Machine-learning estimates, not calculations

When Fe on Hf's site next to In on Hf's site in monoclinic HfO2 [P21/c] is calculated with ML-estimated HSE06 hybrid DFT (remark: shallow levels aren't counted), the (2-/3-) defect level above the top of the valence band is 3.63 eV.